Machine-learning estimates, not calculations

estimated hybrid DFT (HSE06) gives the (Mg_{Ga}–Va_{Ga}) defect complex in hexagonal GaN a pair binding energy for neutral defects (positive = bound) of 1.15 eV.
ML-estimated hybrid DFT (HSE06) gives the (Cu_{Ga}–La_{Ga}) defect complex in ZB GaAs (remark: shallow levels aren't counted) a (-/2-) double acceptor level below the conduction band of 0.8 eV.
surrogate hybrid DFT (HSE06) predicts that the (Cu_{Sn}–Ga_{Sn}) defect complex in rutile SnO2 (space group P4_2/mnm) (remark: shallow levels aren't counted) has a (-/2-) double acceptor level below the conduction band of 1.43 eV.
surrogate hybrid DFT (HSE06) gives B on Si's site next to F on C's site in 4H-SiC (space group P63mc) (remark: shallow levels aren't counted) a (2+/+) double donor level above the valence band of 1.81 eV.
ML-estimated hybrid DFT (HSE06) predicts that the (Ba_{B}–Va_{N}) defect complex in h-BN (remark: shallow levels aren't counted) has a (2+/+) double donor level above the valence band of 0.21 eV.
estimated hybrid DFT (HSE06) gives the (C_{i}–C_{i}) defect complex in C-type Sc2O3 a pair binding energy for neutral defects (positive = bound) of 2.87 eV.
surrogate hybrid DFT (HSE06) predicts that the (Ga_{N}–Ge_{Si}) defect complex in β-Si3N4 (space group P6_3/m) has a pair binding energy for (Ga_{N}–Ge_{Si})[4+] from Ga_{N}[4+] + Ge_{Si}[0] (positive = bound) of 1.23 eV.
ML-predicted hybrid DFT (HSE06) predicts that a vacancy of Sb next to interstitial Mn in zinc-blende GaSb (space group F-43m) has a pair binding energy for (Va_{Sb}–Mn_{i})[0] from Va_{Sb}[-] + Mn_{i}[+] (positive = bound) of 1.67 eV.
ML-estimated hybrid DFT (HSE06) predicts that the (C_{Zr}–Hf_{Zr}) defect complex in monoclinic ZrO2 (space group P2_1/c) (remark: shallow levels aren't counted) has a (3+/+) transition level above the valence band of 0.43 eV.
ML-estimated hybrid DFT (HSE06) gives diffusion of interstitial vanadium in zinc-blende AlAs (charge state +1) a migration barrier of 1.18 eV.
ML-hybrid DFT (HSE06) predicts that Ag on Hf's site next to C on O's site in HfO2 (space group Pca21) (remark: shallow levels aren't counted) has a (-/2-) double acceptor level above the valence band of 3.78 eV.
surrogate hybrid DFT (HSE06) predicts that the (Va_{O}–H_{i}) defect complex in alpha-quartz SiO2 (remark: shallow levels aren't counted) has a (3+/+) transition level above the valence band of 1.3 eV.
ML-estimated hybrid DFT (HSE06) predicts that the (P_{Si}–Co_{i}) defect complex in Hf1 O4 Si1 (space group I4_1/amd) has a pair binding energy for neutral defects (positive = bound) of 2.45 eV.
ML-estimated hybrid DFT (HSE06) predicts that the (La_{Ga}–Mo_{Ga}) defect complex in beta-Ga2O3 (space group C2/m) has a pair binding energy for (La_{Ga}–Mo_{Ga})[0] from La_{Ga}[0] + Mo_{Ga}[0] (positive = bound) of 0.09 eV.
ML-hybrid DFT (HSE06) gives the (As_{In}–H_{i}) defect complex in zinc-blende InP (space group F-43m) a pair binding energy for (As_{In}–H_{i})[+] from As_{In}[0] + H_{i}[+] (positive = bound) of 1.25 eV.
ML-hybrid DFT (HSE06) predicts that the (Hf_{Be}–P_{O}) defect complex in wurtzite BeO (space group P6_3mc) has a pair binding energy for EF at the CBM (positive = bound) of -0.35 eV.